Calculated results with some random noise added

Task: estimate the approximate HSE06 result for the 1NN complex of substitutional Ba on the Hf site with a single Ta atom replacing Hf in monoclinic HfO2 (P21/c).
Answer: defect-pair binding energy for Ba_Hf(-2) + Ta_Hf(-1) → Ba_Hf–Ta_Hf(-3) 0.09 eV

Task: estimate the approximate HSE06 result for a vacancy of Ga next to interstitial H in wurtzite GaN (P63mc).
Answer: fixed-charge binding energy for v_Ga(0) + H_i(+1) → v_Ga–H_i(+1) 2.77 eV

Task: estimate the approximate HSE06 result for the 1NN complex of Te substituting for As with C at a site normally held by As in zinc-blende GaAs.
Answer: pair binding energy (C_As(-1) + Te_As(+1) → C_As–Te_As(0)) 0.36 eV

Task: estimate the approximate HSE06 result for Ge substituting for Al adjacent to a vacancy on the Al sublattice in wurtzite AlN.
Answer: ε(+1/0) referenced to the valence band edge 1.23 eV

Task: estimate the approximate HSE06 result for the V_O defect immediately neighbouring the Li_Be substitutional defect in wurtzite BeO (remark: Li_Be–v_O(-3) is lower with its parts further apart).
Answer: (-1/-3) level measured from the valence band maximum 9 eV

Q: What does approximate HSE06 give for F on O's site next to N on O's site in HfSiO4 (I41/amd) (remark: F_O–N_O(+5) may not be converged; the host may rearrange around F_O–N_O(+5))?
A: The energy lowering upon pairing, F_O(+1) + N_O(+4) → F_O–N_O(+5) is -1.32 eV.

Q: What does approximate HSE06 give for Sc on Zr's site next to interstitial H in monoclinic ZrO2?
A: The E_C − ε(0/-2) is 0.61 eV.

Q: What does approximate HSE06 give for the Ga_Si-C_i pair in silicon (remark: the host may rearrange around Ga_Si–C_i(+1))?
A: The binding energy (Fermi level at the valence band's top) is 1.26 eV.

Task: estimate the approximate HSE06 result for Ga on Si's site next to S on O's site in α-quartz SiO2 (remark: Ga_Si–S_O(+3) has rearranged away from the named sites; Ga_Si–S_O(+3) may not be converged).
Answer: charge transition level (+3/+2) below the conduction band minimum 6.91 eV

Task: estimate the approximate HSE06 result for mobile interstitial Pt, q = +2 in Al2O3 (C2/m) (θ-phase).
Answer: diffusion barrier (along [0 1 0]) 1.34 eV

Q: What does approximate r2SCAN give for the Cu interstitial [+1] in LiTaO3 (rhombohedral)?
A: The rate-limiting migration barrier (within the (0 0 1) plane) is 0.9 eV.

Task: estimate the approximate HSE06 result for a vacancy of O next to a vacancy of Zn in crystalline InGaZnO4, with Ga and Zn ordered in rows.
Answer: (+2/+1) level measured from the valence band maximum 0.75 eV

Q: What does approximate r2SCAN give for interstitially diffusing Fe in charge state +3 in bixbyite Sc2O3 (unpaired electrons: 5)?
A: The rate-limiting migration barrier (in all three dimensions) is 1.36 eV.

Q: What does approximate HSE06 give for a vacancy of O next to a vacancy of Ti in rutile (TiO2) (remark: sensitive to the host's soft mode; the host may rearrange around v_O–v_Ti(+2); a lower state of v_O–v_Ti(+2) may be missing; the host may rearrange around v_O–v_Ti(+1))?
A: The +2/+1 thermodynamic level (from VBM) is 0.21 eV.

Task: estimate the approximate HSE06 result for the In_Sn-Nb_Sn complex in rutile SnO2.
Answer: binding energy (attraction positive) for In_Sn(0) + Nb_Sn(+1) → In_Sn–Nb_Sn(+1) 0.48 eV

Q: What does approximate HSE06 give for the Zn_In substitutional defect and substitutional N on the O site side by side in c-In2O3?
A: The binding energy (positive if they attract) (N_O(+4) + Zn_In(-1) → N_O–Zn_In(+3)) is 2.91 eV.